# Properties predicted by machine learning for known or invented materials

TiPt2Cu (space group I4/mmm) was studied in ML-r2SCAN+rVV10, where its shear modulus equals 99 GPa. Cs1 Mg3 P1 Te2 (space group P4<sub>2</sub>/mmc, #131) was studied in ML-HSE06, where its estimated band gap equals 2.32 eV.